- PbInO (Pmma): ML-PBEsol intrinsic resistivity at 300 K 28.3 μΩ-cm
- Mg3Pt2Hg (P4/mmm): ML-r2SCAN intrinsic resistivity at 300 K 6.0 μΩ-cm
- Pd5C2 (C2/c): ML-r2SCAN intrinsic resistivity at 300 K 40.5 μΩ-cm
- Mn3PdGe4 (R3): ML-r2SCAN intrinsic resistivity at 300 K 81 μΩ-cm
- ScLu (Pmma): ML-r2SCAN intrinsic resistivity at 300 K 56 μΩ-cm
- CaN4 (Pbam): ML-PBEsol intrinsic resistivity at 300 K 36.7 μΩ-cm
- MgTl7Hg5GeRh2 (P2/m): ML-r2SCAN intrinsic resistivity at 300 K 72 μΩ-cm
- Sr3TiGa4Rh4W7 (I-43m): ML-PBEsol with spin–orbit coupling intrinsic resistivity at 300 K 102 μΩ-cm
- HoTiSn4 (Cmmm): ML-r2SCAN intrinsic resistivity at 300 K 34.3 μΩ-cm
- Nb2Cr2Pb5O10 (P3): ML-r2SCAN intrinsic resistivity at 300 K 44.0 μΩ-cm
- Mg4Ta3Fe6B5 (P-6m2): ML-r2SCAN intrinsic resistivity at 300 K 59 μΩ-cm
- Mn3SiGe2 (P6/mmm): ML-PBEsol intrinsic resistivity at 300 K 34.8 μΩ-cm
- CaSnP (P4/nmm): ML-r2SCAN intrinsic resistivity at 300 K 34.4 μΩ-cm
- Ta2C (P-3m1): ML-r2SCAN intrinsic resistivity at 300 K 14.6 μΩ-cm
- Ba2AuS (Pmmn): ML-PBEsol with spin–orbit coupling intrinsic resistivity at 300 K 65 μΩ-cm
- ScTi (Cmcm): ML-r2SCAN intrinsic resistivity at 300 K 93 μΩ-cm
- La5Sn (R32): ML-PBEsol with spin–orbit coupling intrinsic resistivity at 300 K 159 μΩ-cm
- BaLa5In6 (P2/m): ML-r2SCAN intrinsic resistivity at 300 K 94 μΩ-cm
- Ca5Sn15Pt12Au4 (R3): ML-PBEsol intrinsic resistivity at 300 K 41.4 μΩ-cm
- ThTa7In21 (I4/mmm): ML-r2SCAN intrinsic resistivity at 300 K 48 μΩ-cm
- BaIrIn2 (Cmcm): ML-r2SCAN intrinsic resistivity at 300 K 35.6 μΩ-cm
- InMo (Pm-3m): ML-r2SCAN intrinsic resistivity at 300 K 28.0 μΩ-cm
- Ta2Ni2MoIrPd2 (P63/mmc): ML-r2SCAN intrinsic resistivity at 300 K 41.7 μΩ-cm
- La2Ni3InSi4 (P-4m2): ML-PBEsol intrinsic resistivity at 300 K 20.9 μΩ-cm
- CuCo2Se4 (Fd-3m): ML-r2SCAN intrinsic resistivity at 300 K 89 μΩ-cm
- TaNb2Se4 (C2/m): ML-r2SCAN intrinsic resistivity at 300 K 163 μΩ-cm
- Li2Rh7Ga3 (I4/mmm): ML-r2SCAN intrinsic resistivity at 300 K 23.0 μΩ-cm
- SrCa2Al2 (C2/m): ML-r2SCAN intrinsic resistivity at 300 K 62 μΩ-cm
- La31V (I4/mmm): ML-r2SCAN intrinsic resistivity at 300 K 156 μΩ-cm
- Ti2SAs (P6_3/mmc): ML-r2SCAN intrinsic resistivity at 300 K 43.0 μΩ-cm
- Ru2MnGe (Fm-3m): ML-PBEsol intrinsic resistivity at 300 K 38.8 μΩ-cm
- Cu3GaS4 (P-43m): ML-PBEsol intrinsic resistivity at 300 K 26.7 μΩ-cm